Estimates for ideal, clean interfaces

P63/mmc GaSe(0001) on Fm-3m CaF2(111) by ML-predicted r²SCAN+rVV10 → work of separation 0.32 J/m²
TaN(101̄0) (P6̄m2) grown on cubic CrN(100) by ML-predicted r²SCAN+rVV10 (remark: this method failed a lab check: work of separation) → work of separation 3.89 J/m²
cubic CoAl(110) grown on orthorhombic LaYO₃(100) by ML-predicted r²SCAN+rVV10 (remark: this method failed a lab check: work of separation) → work of separation 1.46 J/m²
rhombohedral As(0001) grown on trigonal MgBr₂(0001) by ML-predicted r²SCAN+rVV10 (remark: this method failed a lab check: work of separation) → work of separation 0.26 J/m²
P63/mmc MnBi(10-10) on Pbcn Mo2C(101) by ML-predicted r²SCAN+rVV10 → work of separation 2.63 J/m²
cubic ScPt₃(110) grown on cubic GaP(110) by ML-predicted r²SCAN+rVV10 (remark: this method failed a lab check: work of separation) → work of separation 2.98 J/m²
Immm K2PtS2(001) on I4mm Pb2ZrTiO6(110) [perovskite (100)] by ML-predicted r²SCAN+rVV10 → work of separation 0.49 J/m²
tetragonal TiGa₃(101) grown on rhombohedral Y₂C(0001) by ML-predicted r²SCAN+rVV10 → work of separation 2.51 J/m²
Pm-3m SrHg(111) on P-3m1 PtSe2(0001) by ML-predicted r²SCAN+rVV10 → work of separation 1.13 J/m²
C40 NbGe₂(101̄0) grown on cubic Co₂MnSi(110) by ML-predicted r²SCAN+rVV10 → work of separation 3.2 J/m²
fluorite-type PtIn₂(111) grown on rutile RuO₂(100) by ML-predicted r²SCAN+rVV10 → work of separation 1.23 J/m²
cubic BaSnO₃(100) grown on cubic RbCl(100) by ML-predicted r²SCAN+rVV10 → work of separation 0.44 J/m²
CrB-type NiB(110) grown on rhombohedral IrF₃(0001) by ML-predicted r²SCAN+rVV10 (remark: this method failed a lab check: work of separation) → work of separation 3.01 J/m²
cubic ZrMo₂(110) grown on trigonal Si₃N₄(101̄0) by ML-predicted r²SCAN+rVV10 (remark: this method failed a lab check: work of separation) → work of separation 3.78 J/m²
hexagonal Dy(0001) grown on hexagonal Mg(101̄1) by ML-predicted r²SCAN+rVV10 → work of separation 1.82 J/m²
Pm-3m SrHg(100) on P-43m Cu3NbSe4(100) by ML-predicted r²SCAN+rVV10 (remark: this method failed a lab check: work of separation) → work of separation 1.71 J/m²
orthorhombic PtGe₂(110) grown on rock-salt LiF(100) by ML-predicted r²SCAN+rVV10 (remark: this method failed a lab check: work of separation) → work of separation 0.21 J/m²
orthorhombic W₂C(010) grown on tetragonal Hf₂Ge(112) by ML-predicted r²SCAN+rVV10 → work of separation 5.32 J/m²
fcc Ni(110) grown on tetragonal KInTe₂(100) by ML-predicted r²SCAN+rVV10 (remark: this method failed a lab check: work of separation) → work of separation 1.74 J/m²
cubic LaPt₂(111) grown on hexagonal Ta₂GaC(0001) by ML-predicted r²SCAN+rVV10 → work of separation 3.65 J/m²
perovskite SrBiO₃(010) grown on cubic CdS(110) by ML-predicted r²SCAN+rVV10 → work of separation 1.12 J/m²
P63/mmc Pt2B(0001) on Pm-3m TmTl(111) by ML-predicted r²SCAN+rVV10 → work of separation 3.5 J/m²
Pnma SrCaSi(001) on Imm2 SrSi6N8(010) by ML-predicted r²SCAN+rVV10 → work of separation 1.77 J/m²
B2 TiRe(111) grown on rhombohedral KNdTe₂(0001) by ML-predicted r²SCAN+rVV10 (remark: this method failed a lab check: work of separation) → work of separation 0.79 J/m²